# ML estimates for known or invented materials (not simulated directly)

## Sr3MnO4(010) (space group No. 29)
ML-r2SCAN+U+rVV10 results
ionisation energy: 2.7 eV

## Sr2ZnWO6 (space group P21/c), (010) surface
ML-r²SCAN results
ionisation energy: 6.3 eV

## CsRbZrTe3(10-1) (space group No. 14)
ML-r²SCAN results
ionisation energy: 3.5 eV

## YAl3TlB3O12 (space group P-42m), (111) surface
ML-r²SCAN results
ionisation energy: 6.6 eV

## RbK(OH)2(120) (space group No. 87)
ML-r²SCAN results
ionisation energy: 3.9 eV

## HfBe2Ga4GeN8(121) (space group No. 2)
ML-r2SCAN+rVV10 results
ionisation energy: 5.4 eV

## CdSr2SiO5(112) (space group No. 140)
ML-r²SCAN results
ionisation energy: 3.4 eV

## Ba2InSbTe5(010) (space group No. 36)
ML-r²SCAN results
ionisation energy: 5.2 eV

## Cs2MgGeS4 (space group Fddd), (103) surface
ML-r2SCAN+rVV10 results
ionisation energy: 4.9 eV

## Be8Ca7NiO16 (space group C2/m), (001) surface
ML-r²SCAN results
ionisation energy: 4.1 eV

## MgV2O6(201) (space group No. 12)
ML-r2SCAN+U+rVV10 results
ionisation energy: 8.8 eV

## Al2Cd2TeAs4Se7(01-12) (space group No. 160)
ML-r2SCAN+rVV10 results
ionisation energy: 5.3 eV

## CaAs2O4(201) (space group No. 135)
ML-r2SCAN+U results
ionisation energy: 5.8 eV

## GaCl2(113) (space group No. 21)
ML-r²SCAN results
ionisation energy: 7.1 eV

## In4Al2O9 (space group C2/m), (001) surface
ML-r²SCAN results
ionisation energy: 6.7 eV

## Li2HgSnTe4(101) (space group No. 121)
ML-r²SCAN results
ionisation energy: 5.4 eV

## Sr3Ga3P5(0001) (space group No. 166)
ML-r²SCAN results
ionisation energy: 4.5 eV

## Ca3NBr3(100) (space group No. 11)
ML-r2SCAN+rVV10 results
ionisation energy: 5.5 eV

## Ge2TaMoO5N(110) (space group No. 36)
ML-r²SCAN results
ionisation energy: 5.2 eV

## In24Si5CO48(101) (space group No. 10)
ML-r²SCAN results
ionisation energy: 6.9 eV

## Ta2TeBr3(001) (space group No. 12)
ML-r2SCAN+D4 results
ionisation energy: 4.4 eV

## KOH·4H2O(100) (space group No. 14)
ML-r2SCAN+rVV10 results
ionisation energy: 5.6 eV

## Be2GaAl5Si2N10(10-2) (space group No. 4)
ML-r²SCAN results
ionisation energy: 5.7 eV

## Li2Mg2GeTe (space group R-3m), (11-26) surface
ML-r2SCAN+rVV10 results
ionisation energy: 3.6 eV

## Ba2OSe (space group P3121), (01-12) surface
ML-r²SCAN results
ionisation energy: 3.6 eV

## Al3BAs4(102) (space group No. 121)
ML-r²SCAN results
ionisation energy: 5.4 eV

## Ca3Ta3Al2FeO15 (space group C2/c), (11-1) surface
ML-r2SCAN+rVV10 results
ionisation energy: 5.6 eV

## PbInSe2F(001) (space group No. 129)
ML-r2SCAN+rVV10 results
ionisation energy: 5.4 eV

## Gd3Si2Se8Cl(20-1) (space group No. 15)
ML-r²SCAN results
ionisation energy: 6.2 eV

## CaWN2(10-12) (space group No. 194)
ML-r²SCAN results
ionisation energy: 3.1 eV

## CsNO2(01-12) (space group No. 152)
ML-r²SCAN results
ionisation energy: 4.7 eV

## ScAl4P5(100) (space group No. 36)
ML-r2SCAN+rVV10 results
ionisation energy: 5.9 eV